Estimated by a model fitted to DFT

1. 4H-carborundum, O–As complex (O_{Si}–As_{Si}): ML-estimated hybrid DFT (HSE06) (remark: shallow levels aren't counted) transition level above valence band (+1/0) 2.42 eV